Estimates for ideal, clean interfaces

According to estimated r²SCAN+rVV10, PdHg(110)/In(101) has a work of separation of 1.76 J/m².
According to estimated r²SCAN+rVV10, Ge(111)/RbYS2(0001) has a work of separation of 0.3 J/m².
At the estimated r²SCAN+rVV10 level, Zr3O(0001)/BeO(0001)A (remark: this method failed a lab check: work of separation) shows a work of separation of 3.09 J/m².
At the estimated r²SCAN+rVV10 level, BaMg2Sb2(10-11)/BaHI(001) shows a work of separation of 0.27 J/m².